Machine-learning estimates, not calculations

According to estimated HSE, P on O's site next to a vacancy of Hf in HfO2 (space group Pca21) has a binding energy Eb for P_O[1+] + V_Hf[4−] ⇌ (P_O-V_Hf)[3−] (energy released on pairing) of 2.55 eV.